A fitted model's guesses

[ML-r²SCAN+rVV10] ditungsten carbide (101) (ζ-Fe2N type) with a Cu₃Au(111) overlayer (remark: this method failed a lab check): work of separation = 3.22 J/m²
[ML-DFT (r2SCAN)] TaReSn₂(202̄3) surface (P6̄m2): surface energy = 1.20 J/m2